Surrogate-model predictions

According to estimated DFT-HSE06, Si on C's site next to interstitial Na in C (space group Fd-3m) has a binding energy (positive if they attract) (Fermi level at the conduction band's bottom) of -0.18 eV.
According to surrogate DFT-HSE06, Cl on N's site next to La on Ga's site in wurtzite GaN (space group P63mc) has a binding energy (positive if they attract) (between neutral defects) of 0.28 eV.
At the ML-estimated DFT-HSE06 level, substitutional S on the O site next to substitutional Mn on the Zn site in B4 ZnO shows a binding energy (positive if they attract) (Mn_Zn(+2) + S_O(0) → Mn_Zn–S_O(+2)) of 0.38 eV.
According to surrogate DFT-HSE06, Mn in an interstitial position next to substitutional Ga on the Al site in α-Al2O3 (space group R-3c) has a binding energy (positive if they attract) (Fermi level at the valence band's top) of -0.04 eV.
At the ML-predicted DFT-HSE06 level, H in an interstitial position next to substitutional Mn on the Ga site in monoclinic Ga2O3 shows a binding energy (positive if they attract) (Mn_Ga(0) + H_i(+1) → Mn_Ga–H_i(+1)) of 0.13 eV.
According to ML-DFT-HSE06, substitutional Sc on the Zr site next to substitutional Be on the Zr site in monoclinic ZrO2 (remark: shallow levels aren't counted) has a transition level above valence band (0/-1) of 1.09 eV.
According to ML-estimated DFT-HSE06, Cu in an interstitial position next to an O monovacancy in rock-salt MgO has a binding energy (positive if they attract) (v_O(+2) + Cu_i(+1) → v_O–Cu_i(+3)) of -0.24 eV.
According to ML-predicted DFT-HSE06, substitutional Zr on the Si site next to substitutional Ag on the Si site in β-Si3N4 (remark: shallow levels aren't counted) has a transition level below conduction band (-1/-2) of 3.56 eV.
At the ML-predicted DFT-r2SCAN level, vanadium interstitial migration in zinc-blende ZnS (2+ charge state) shows a migration barrier of 1.27 eV.
At the estimated DFT-HSE06 level, substitutional Na on the Si site next to substitutional Cl on the O site in Si2N2O (space group Cmc21) shows a binding energy (positive if they attract) (Cl_O(+1) + Na_Si(-3) → Cl_O–Na_Si(-2)) of 3.35 eV.
According to ML-DFT-HSE06, F in an interstitial position next to substitutional La on the Hf site in monoclinic HfO2 (space group P21/c) (remark: shallow levels aren't counted) has a transition level above valence band (+1/0) of 0.41 eV.
At the ML-estimated DFT-HSE06 level, substitutional S on the O site next to substitutional Cl on the O site in cubic In2O3 shows a binding energy (positive if they attract) (between neutral defects) of 0.1 eV.
According to ML-estimated DFT-HSE06, a substitutional O impurity next to a substitutional As impurity in Si-I has a binding energy (positive if they attract) (Fermi level at the valence band's top) of 0.4 eV.
According to surrogate DFT-HSE06, substitutional Se on the As site next to substitutional Ca on the Ga site in zinc-blende GaAs (space group F-43m) has a binding energy (positive if they attract) (Ca_Ga(-1) + Se_As(+1) → Ca_Ga–Se_As(0)) of 0.66 eV.
According to estimated DFT-HSE06, substitutional Sr on the Ga site next to substitutional Li on the In site in ZnGaInO4 (space group P2/m) (ordered arrangement of the alloy atoms) has a binding energy (positive if they attract) (Li_In(-1) + Sr_Ga(-1) → Li_In–Sr_Ga(-2)) of 0.36 eV.
At the ML-DFT-r2SCAN level, Be migration by the vacancy mechanism in Ni (space group Fm-3m) (fcc, on Ni's site, paired with a vacancy of Ni) shows a migration barrier of 1.06 eV.
According to ML-DFT-HSE06, Fe on Si's site next to interstitial Co in HfSiO4 (space group I41/amd) (remark: shallow levels aren't counted) has a transition level below conduction band (+1/0) of 4.01 eV.
At the ML-DFT-r2SCAN level, the Cr–vacancy pair moving on the Si sublattice in 3C-SiC (neutral charge state) shows a migration barrier of 5.46 eV.
At the estimated DFT-HSE06 level, the S–vacancy pair moving on the O sublattice in rutile GeO2 (2+ charge state) shows a migration barrier of 2.62 eV.
At the ML-predicted DFT-r2SCAN level, Pd migration by the interstitial mechanism in Y3Al5O12 (space group Ia-3d) (garnet, charge +2) shows a migration barrier of 0.97 eV.
At the estimated DFT-HSE06 level, In interstitial migration in fluorite-type CaF2 (1+ charge state) shows a migration barrier of 1.14 eV.
According to ML-predicted DFT-r2SCAN, Mn interstitial migration in zinc-blende BAs (1- charge state) has a migration barrier of 1.98 eV.
According to ML-estimated DFT-HSE06, Se migration by the interstitial mechanism in Ge (space group Fd-3m) (diamond-cubic, charge 0) has a migration barrier of 1.3 eV.
At the ML-predicted DFT-HSE06 level, Ru interstitial migration in zinc-blende GaP (1+ charge state) shows a migration barrier of 0.93 eV.
At the ML-predicted DFT-HSE06 level, substitutional Sr on the Al site next to substitutional Cl on the N site in wurtzite AlN (remark: shallow levels aren't counted) shows a transition level below conduction band (0/-1) of 0.36 eV.
At the ML-estimated DFT-HSE06 level, a Hf monovacancy next to substitutional Fe on the Zr site in ZrHfO4 (space group Pc) (ordered arrangement of the alloy atoms) shows a binding energy (positive if they attract) (between neutral defects) of 0.55 eV.
At the ML-predicted DFT-HSE06 level, Cu in an interstitial position next to an O monovacancy in hexagonal La2O3 (remark: shallow levels aren't counted) shows a transition level above valence band (+1/-1) of 4.67 eV.
At the ML-DFT-HSE06 level, La on B's site next to Ta on B's site in BN (space group F-43m) shows a binding energy (positive if they attract) (Fermi level at the conduction band's bottom) of 0.96 eV.
At the surrogate DFT-HSE06 level, a La monovacancy next to substitutional B on the La site in rhombohedral AlLaO3 (space group R-3c) (remark: shallow levels aren't counted) shows a transition level above valence band (+1/0) of 0.45 eV.
At the surrogate DFT-HSE06 level, Cl on S's site next to F on S's site in 2H-WS2 (space group P63/mmc) (remark: shallow levels aren't counted) shows a transition level above valence band (+1/0) of 0.7 eV.
At the estimated DFT-HSE06 level, substitutional Zr on the Si site next to substitutional Cd on the Si site in quartz (SiO2) (space group P3221) shows a binding energy (positive if they attract) (Cd_Si(+1) + Zr_Si(0) → Cd_Si–Zr_Si(+1)) of 0.51 eV.
According to surrogate DFT-r2SCAN, the Cl–vacancy pair moving on the O sublattice in anatase TiO2 (1+ charge state) has a migration barrier of 2.74 eV.